Machine-learning estimates for possibly hypothetical materials (not calculations).

Calculations on monoclinic Zn2Ge2AsP3 (#5) with ML-r2SCANh yield an electronic part of the relative permittivity (ε_el) of 10.3.
With ML-r2SCAN, quasi-harmonic to first order, we obtain for Sc3TaN4 (Cmmm) a mean linear thermal expansion coefficient at 300 K from r2SCAN of 7.1 ppm/K.